Task: estimate the ML-r2SCAN+U result for K2V2Co2Se2O10F5 (Pm) (at 300 K).
Answer: isotopically pure lattice thermal conductivity 1.22 W/(m K)

Q: What does ML-r2SCAN+rVV10 give for LaCd3As3 (Ama2) (at 300 K)?
A: The isotopically pure lattice thermal conductivity is 1.13 W/(m K).

Task: estimate the ML-r2SCAN meta-GGA result for triclinic Cs2 Li1 Mn1 Na1 O4 (P-1) (temperature: 300).
Answer: mean lattice thermal conductivity with one isotope of each element at 300 K by the Boltzmann equation in r2SCAN 1.21 W/(m K)

Task: estimate the ML-r2SCAN meta-GGA result for tetragonal KGaO2 (potassium metagallate) (I-42d) (temperature: 300).
Answer: mean lattice thermal conductivity with one isotope of each element at 300 K by the Boltzmann equation in r2SCAN 2.27 W/(m K)